1. CsRbAlBiP₄S₁₂ in P1, for T = 300 K: ML-r2SCAN+rVV10 tunnelling percent of conductivity 28.6
2. digallium trisulfide in Cc, for T = 300 K: ML-r2SCAN tunnelling percent of conductivity 1.2
3. CuCrZrS₄ in P2, for T = 300 K: ML-r2SCAN tunnelling percent of conductivity 6.8
4. Cs₁₆Tl₇Ga₈BO₃₂ in I4̄, for T = 300 K: ML-r2SCAN tunnelling percent of conductivity 39.9